According to ML-r2SCAN, ScAgGa2 in P4/mmm has a net magnetic moment μ of 0.000 μB per atom. At the ML-r2SCAN level, BaCaMg6 in C2/m shows a lowest plasmon frequency of 9.4 eV. According to ML-r2SCAN, Mg14GaZn in P-6m2 has an electronic DOS g(EF) of 0.354 per eV per atom. At the ML-r2SCAN level, U2Ag2N in C2/m shows a Fermi-level density of states of 0.643 per eV per atom.